Estimates for ideal, clean interfaces

{"compound": "YPt₂(100) with a Bi₄Se₃(0001) overlayer", "method": "surrogate r2SCAN+rVV10", "W_sep [J m-2]": 1.65}
{"compound": "R-3m NaInS2(10-14) on Fm-3m MnSe(100)", "method": "surrogate r2SCAN+rVV10", "W_sep [J m-2]": 1.01}
{"compound": "MnTe(10-12) with a Ti₂AlC(0001) overlayer", "method": "surrogate r2SCAN+rVV10", "remark": "this method failed a lab check: work of separation", "W_sep [J m-2]": 2.49}
{"compound": "PtSi(210)/Os(0001) interface", "method": "surrogate r2SCAN+rVV10", "remark": "this method has passed no lab check, and failed one on pairs that react", "W_sep [J m-2]": 3.67}